formula	space group	system	method	remark	result
Tl2GeTe3O12	R-3m	Te on Ge's site	ML-r2SCAN with HSE06 band edges	further charges may be stable	(+1/0) CTL above the VBM 2.5 eV
(110)-oriented LaNiAl$_{6}$ surface	P4/mmm	-	an ML model of the study of adsorption in HSE06 (starting from r2SCAN's structures)	-	ΔE$_{ads}$(CO) at the HSE06 level -1.4 eV
Mg$_{3}$Cu$_{3}$Be	P3m1	-	ML-DFT-r2SCAN	-	predicted band gap 0.0 eV
interface of AlGaSb (Al fraction 0.5) with MgSeTe (Te fraction 0.3125), strained to In$_{0.375}$Al$_{0.625}$Sb (110)	-	-	ML-HSE06 with spin–orbit coupling	this method failed a lab check	valence band lineup (Al$_{0.5}$Ga$_{0.5}$Sb measured from MgSe$_{0.6875}$Te$_{0.3125}$) 1.7 eV
Hf$_{3}$Nb$_{3}$Al$_{2}$	Pmmm	-	ML-r2SCAN, from the Fermi surface	-	mean plasma frequency 3.6 eV
La$_{4}$Au$_{2}$O	I4/mmm	-	ML-DFT-r2SCAN	-	ΔH$_{f}$ -1.4 eV per atom
(100)-oriented Mg$_{8}$IrAu$_{8}$Sn$_{10}$ surface	I-4m2	-	ML-RPBE	-	adsorption energy of atomic sulfur at the GGA-RPBE level -1.0 eV
Re$_{8}$O	P4$_{2}$/mnm	neutral oxygen vacancy, O-rich	ML-DFT-r2SCAN	-	ΔE$_{f}$ 3.0 eV
SiO$_{2}$/HfO$_{2}$ (amorphous, oxide dipole layer with Ag/Sr = 50/50)	-	-	ML-DFT-r2SCAN	a learned potential made the glass; this method failed a lab check; the HfO2 is largely crystalline	ΔV$_{th}$ -1.17 V
(100)-oriented NaTcO$_{3}$ surface	P2$_{1}$/m	-	ML-DFT-r2SCAN	-	surface energy 0.6 J m⁻²
(11-23)-oriented strontium cerate surface	R-3	from the bulk band edges	ML-DFT-r2SCAN	-	IP 5.5 eV
TaNi$_{3}$Si$_{6}$	C2/m	-	ML-DFT-r2SCAN	-	bulk modulus B$_{0}$ 178 GPa
AlAg$_{3}$I$_{12}$O$_{33}$	P6$_{3}$cm	-	ML-DFT-HSE06	-	ε$_{∞}$ 3.9
Nd$_{2}$Cu$_{2}$Cd	Cmmm	-	ML-DFT-r2SCAN	4f levels left out	predicted band gap 0.0 eV
interface of LaInO$_{3}$ with SrHfO$_{3}$, strained to KTaO$_{3}$ (001)	-	-	an ML model of a dielectric-dependent hybrid with spin–orbit coupling	this method failed a lab check	valence band lineup (LaInO$_{3}$ measured from SrHfO$_{3}$) 0.7 eV
Gd4La4O11	Pm	-	ML-HSE06, on the structure from r2SCAN	-	electronic contribution to the relative permittivity at the HSE06 level 5.2
LiTeBO$_{3}$	P-6	-	ML-DFT-HSE06	-	ε$_{∞}$ 3.7
(111)-oriented AuSnBa surface	F-43m	-	ML-DFT-r2SCAN	-	r²SCAN adsorption energy of C 4.0 eV
Tl(10-10)/single-layer arsenene	-	-	ML-r2SCAN+rVV10 with HSE06 band edges	this method failed a lab check	barrier height Φ$_{Bn}$ 0.5 eV
Bi$_{2}$Te$_{3}$(0001) [R-3m]/Te(10-10) [P3$_{1}$21] heterointerface	-	-	ML-r2SCAN+rVV10 with HSE06 band edges	-	valence band lineup (Bi$_{2}$Te$_{3}$ measured from Te) -0.7 eV
(010)-oriented barium metatantalate surface	Pbam	-	ML-RPBE	-	CH$_{3}$ adsorption energy (RPBE) 1.9 eV
interface of β-(Al$_{0.25}$Ga$_{0.75}$)$_{2}$O$_{3}$ with β-(Al$_{0.625}$Ga$_{0.375}$)$_{2}$O$_{3}$, strained to β-Ga$_{2}$O$_{3}$ (001)	-	-	an ML model of a dielectric-dependent hybrid with spin–orbit coupling	this method failed a lab check	valence band lineup (β-Al$_{0.5}$Ga$_{1.5}$O$_{3}$ measured from β-Al$_{1.25}$Ga$_{0.75}$O$_{3}$) 0.2 eV
La$_{10}$Ag$_{3}$As$_{5}$F$_{2}$	Cmcm	-	ML-r2SCAN+rVV10	-	bulk modulus B$_{0}$ 68 GPa
rubidium tetrathiotungstate	C2/m	indium substituting for rubidium	ML-r2SCAN+rVV10 with HSE06 band edges	further charges may be stable	(+1/0) CTL above the VBM 1.1 eV
ThZrGa$_{4}$C$_{5}$	P-3m1	neutral gallium vacancy, Ga-rich	ML-DFT-r2SCAN	-	ΔE$_{f}$ 2.0 eV
interface of MgZnO (Mg fraction 0.1875) with In$_{0.0625}$Al$_{0.1875}$Ga$_{0.75}$N, strained to GaN (0001)	-	-	ML-HSE06 with spin–orbit coupling	this method failed a lab check	conduction band lineup (In$_{0.0625}$Al$_{0.1875}$Ga$_{0.75}$N measured from Mg$_{0.1875}$Zn$_{0.8125}$O) 0.1 eV
(100)-oriented Ca$_{4}$NiGe$_{8}$Pt$_{7}$ surface	Pmmm	-	ML-RPBE	-	adsorption energy of atomic nitrogen at the GGA-RPBE level 0.3 eV
SrBi$_{2}$O$_{4}$(100) [C2/m]/RbN$_{3}$(112) [I4/mcm] heterointerface, lattice match 4	-	-	ML-r2SCAN+rVV10 with HSE06 band edges	-	valence band lineup (SrBi$_{2}$O$_{4}$ measured from RbN$_{3}$) 0.3 eV
(011)-oriented Zr$_{2}$Mn$_{2}$AlFe$_{2}$Sb surface	Imm2	-	an ML model of the study of adsorption in HSE06 (starting from r2SCAN's structures)	-	ΔE$_{ads}$(COOH) at the HSE06 level -2.3 eV
a-Si–Ti–O–N (23.7 at.% Si, 10.6 at.% Ti, 59.8 at.% O and 5.9 at.% N)	-	-	an ML model of a learned potential	-	specific mass 2.7 g/cm3
a-AsSbTeS (atomic ratio As:Sb:Te:S = 3:18:48:31)	-	-	an ML model of a learned potential	-	specific mass 5.0 g/cm3
Ba$_{4}$BeZn$_{7}$O$_{12}$	I4/mmm	at 300 K	ML-r2SCAN+rVV10	-	isotope-pure lattice thermal conductivity (LTC) 2.6 W/m·K